Fm-3m Au(100) on I4/mmm Sr2TiO4(001) | ML-r2SCAN+rVV10 with HSE06 band edges (remark: this method failed a lab check) | electron barrier 1.53 eV
P6422 TaSi2(0001) on P-43m Cu3VSe4(110) | ML-r2SCAN+rVV10 with HSE06 band edges (remark: this method failed a lab check) | electron barrier 0.72 eV
P4/mmm Ba2Nb5O9(001) on Aea2 Si2CN4(100) | ML-r2SCAN+rVV10 with HSE06 band edges (remark: this method failed a lab check) | electron barrier 2.65 eV
Fm-3m Cu(110) on R3m GeTe(11-20) | ML-r2SCAN+rVV10 with HSE06 band edges (remark: this method failed a lab check) | electron barrier 0.56 eV
I4/mmm Pt2Si(112) on P63mc InN(0001)A | ML-r2SCAN+rVV10 with HSE06 band edges (remark: this method failed a lab check) | electron barrier -0.47 eV
Fm-3m NbN(100) on C2/c Ba2ZnO3(001) | ML-r2SCAN+rVV10 with HSE06 band edges (remark: this method failed a lab check) | electron barrier 0.77 eV
Pmmn TaNi3(100) on P212121 ZnO2H2(010) | ML-r2SCAN+rVV10 with HSE06 band edges (remark: this method failed a lab check) | electron barrier 1.07 eV
P63/mmc Zr(0001) on P-6m2 InSe(0001) | ML-r2SCAN+rVV10 with HSE06 band edges (remark: this method failed a lab check) | electron barrier 0.74 eV
Pnma Ni2Si(001) on Fm-3m CaF2(110) | ML-r2SCAN+rVV10 with HSE06 band edges (remark: this method failed a lab check) | electron barrier 3.32 eV
Pm-3m ErMg(110) on F-43m ZnS(110) | ML-r2SCAN+rVV10 with HSE06 band edges (remark: this method failed a lab check; 4f levels left out) | electron barrier 0.85 eV
P-6m2 NbN(10-10) on Pnma SrCO3(001) | ML-r2SCAN+rVV10 with HSE06 band edges (remark: this method failed a lab check) | electron barrier 4.78 eV
P63/mmc Ti2AlC(0001) on I41/a BaWO4(112), lattice match 3 | ML-r2SCAN+rVV10 with HSE06 band edges (remark: this method failed a lab check) | electron barrier 0.97 eV
P63/mmc Zn(10-10) on F-43m SiC(100) | ML-r2SCAN+rVV10 with HSE06 band edges (remark: this method failed a lab check) | electron barrier 0.57 eV
Fm-3m VN(100) on F-43m ZnTe(110) | ML-r2SCAN+rVV10 with HSE06 band edges (remark: this method failed a lab check) | electron barrier 0.95 eV
Pm-3m Ti3AlC(100) on R-3m Ba3P2O8(0001) | ML-r2SCAN+rVV10 with HSE06 band edges (remark: this method failed a lab check) | electron barrier 2.17 eV
I4/mmm ZrAl3(001) on Cc Ga2Se3(010) | ML-r2SCAN+rVV10 with HSE06 band edges (remark: this method failed a lab check) | electron barrier 0.77 eV
Fm-3m Pb(110) on F-43m GaSb(100) | ML-r2SCAN+rVV10 with HSE06 band edges (remark: this method failed a lab check) | electron barrier 0.62 eV
Pm-3m LaMg(110) on I41/amd YPO4(100) | ML-r2SCAN+rVV10 with HSE06 band edges (remark: this method failed a lab check) | electron barrier 2.30 eV
Fm-3m Au(111) on Cmce LaOS(201), lattice match 4 | ML-r2SCAN+rVV10 with HSE06 band edges (remark: this method failed a lab check) | electron barrier 1.75 eV
I41md NbAs(001) on Fd-3m MgRh2O4(100) | ML-r2SCAN+rVV10 with HSE06 band edges (remark: this method failed a lab check) | electron barrier 1.73 eV
Pm-3m TmIn3(100) on P63/m LaBr3(10-10) | ML-r2SCAN+rVV10 with HSE06 band edges (remark: this method failed a lab check; 4f levels left out) | electron barrier 0.77 eV
Im-3m Fe(100) on Cc Cu2SiS3(010) | ML-r2SCAN+rVV10 with HSE06 band edges (remark: this method failed a lab check) | electron barrier 1.44 eV
I4/m Hf5Te4(100) on P63mc GaN(11-20), fit 2 | ML-r2SCAN+rVV10 with HSE06 band edges (remark: this method failed a lab check) | electron barrier 0.87 eV
Fm-3m Ag(110) on F-43m BeS(110) | ML-r2SCAN+rVV10 with HSE06 band edges (remark: this method failed a lab check) | electron barrier 1.43 eV